Provenance: each value below was estimated by a machine-learned model emulating the named method, and none was calculated or measured. Some random noise has been added.

Result for Sr at a site normally held by Ge as a nearest neighbour of the Cl_i defect in germanium, estimated HSE06 level, neutral-pair binding energy (positive when the pair is more stable than its separate neutral parts): 2.22 eV.
Estimated HSE06 defect-pair binding energy (all species neutral, positive for attraction) for one Mn atom in an interstitial position in the first coordination shell of C at a site normally held by Si in Si (Fd-3m): 0.73 eV.
Estimated HSE06 predicts the interstitial binding energy (relative to the existing neutral cluster and a distant neutral interstitial, positive if bound) for the N interstitial held at a single Be3V defect in Si (Fd-3m) to be about 3.9 eV.
Going by estimated HSE06, the pairing energy (isolated neutral defects minus neutral pair, positive if bound) for the first-neighbour pair formed by interstitial Li and substitutional Cr on the Si site in silicon should be about 1.5 eV.
Based on estimated HSE06, the binding energy for a complex of substitutional Mg on the Ge site and a single Ru interstitial at nearest-neighbour separation in Ge (remark: all defects neutral) is estimated at 1.9 eV.
Estimated HSE06 puts the neutral-pair binding energy (positive when the pair is more stable than its separate neutral parts) for In on the Ge sublattice as a nearest neighbour of Al substituting for Ge in Ge (Fd-3m) at 0.3 eV.
